Predictions of a model fitted to DFT (not first-principles results)

With an ML model of a dielectric-dependent hybrid+SOC, we obtain for Ba0.5Pb0.5HfO3/BaHf0.75Ge0.25O3, (001) orientation, at the in-plane lattice constant of K0.5Ag0.5Ta0.75Sb0.25O3 (remark: this method failed a lab check) a conduction band discontinuity ΔE_c (positive if higher in BaHf0.75Ge0.25O3) of 1.2 eV.
With ML-r2SCAN, we obtain for 47.1Lu2O3·30.9ZrO2·22.1SiO2 glass (remark: a learned potential made the glass) a static dielectric constant ε_0 of 15.
With ML-r2SCAN+rVV10 with HSE06 band edges, we obtain for an Al vacancy (V(Al)) in Al3RhS6 (R3, No. 146) (at the defect's most favorable μ limit) (remark: further charges may be stable) a defect formation energy E^f for a mid-gap Fermi level of 1.9 eV.
With ML-HSE06 on a learned potential's paths, we obtain for O(i) migration in BiYO3 (R3c, No. 161) (path: the easiest) an E_m of 1.0 eV.
Calculations on interstitial Li in Tb3NaSiSe7 (P63) (in the growth that favours it most) with ML-r2SCAN with HSE06 band edges (remark: further charges may be stable) yield a defect formation energy E^f for a mid-gap Fermi level of 0.7 eV.
Calculations on K2LaNb4P4S28 (P21/c) with ML-r2SCAN+rVV10 yield a bulk modulus B of 20 GPa.
With ML-r2SCAN+rVV10, we obtain for C8H12Ag2N4O6S (C2/c, No. 15) a formation energy per atom of -0.4 eV atom⁻¹.
Calculations on the Ni3CaO (100) surface (Pm-3m, No. 221) with ML-RPBE yield an energy of adsorption of OH (GGA-RPBE) of -0.9 eV.
With ML-r2SCAN+rVV10, we obtain for Zn8Sn4Sb7Te4P (Pm) a shear modulus of elasticity of 26 GPa.
With ML-r2SCAN+rVV10, we obtain for amorphous Zn59Ti25Ba10Ta6 oxide (remark: a learned potential made the glass) a density ρ of 5.4 g/cc.
Calculations on Na4Al4Ge2C2NO3 (Pmm2, No. 25) with ML-r2SCAN yield a shear modulus of elasticity of 61 GPa.
With an ML model of the study of adsorption in HSE06+D4 (starting from r2SCAN's structures), we obtain for the Zr2SiC (10-10) surface (P63/mmc, No. 194) a HSE06+D4 adsorption energy of hydrogen of -0.6 eV.
With ML-DD-r2SCANH with spin-orbit coupling, we obtain for NaLi4H5 (R-3m, No. 166) an estimated band-gap energy of 5.8 eV.
Calculations on 31.6Al2O3·15.4In2O3·26.5ZnO·26.5SiO2 glass with ML-r2SCAN+rVV10 (remark: a learned potential made the glass) yield a Young's modulus E of 109 GPa.
With ML-r2SCAN, we obtain for Hf2Cu3Sn (P63/mmc, No. 194) a plasma frequency ω_p of 3.4 eV.
With ML-r2SCAN+rVV10 with HSE06 band edges, we obtain for B1 MgO (100)/trigonal La2O2S (01-11) a valence band discontinuity ΔE_v (positive if higher in MgO) of -0.7 eV.
Calculations on the (112) surface of Cu5ZnGa2 (I4/mmm) with ML-r2SCAN yield a workfunction of 4.6 eV.
With ML-r2SCAN, we obtain for amorphous Nb76W24 (remark: a learned potential made the glass; the modulus is about 15% above a fully relaxed glass's) a Young's modulus E of 119 GPa.
With ML-r2SCAN, we obtain for La in Ti at 500 K a GB segregation free energy of -0.5 eV.
Calculations on bilayer ThNbSe4 with ML-r2SCAN+rVV10 (remark: this method failed a lab check) yield a work of adhesion (W_ad) of 0.31 J/m2.
With ML-r2SCAN, we obtain for the (21-30) surface of Os6IrB3 (P63mc) a workfunction of 5.1 eV.
Calculations on amorphous Ta0.8Ga0.2O2.3 on GaN with ML-r2SCAN with hybrid band edges (remark: a learned potential made the glass; this method failed a lab check) yield a conduction-band offset ΔE_c (barrier for electrons) of 1.4 eV.
With an ML model of a learned potential, we obtain for Si49As37S14 glass a density ρ of 3.4 g/cc.
With ML-r2SCAN, we obtain for Ni55Mg17P18N10 glass (remark: a learned potential made the glass) a density ρ of 6.0 g/cc.